Values estimated by a neural network for possibly hypothetical materials (not calculations).

When CuVZrS4 (Cm) (at 300 K) is calculated with ML-r²SCAN, the lattice thermal conductivity without isotope scattering is 3.4 W m-1 K-1.